Surrogate-model predictions

Calculations on a Ni_i interstitial beside F on the O site in polar orthorhombic HfO2 with estimated HSE06 (remark: shallow levels aren't counted) yield a transition level for -1/-3 relative to the VBM of 5.47 eV.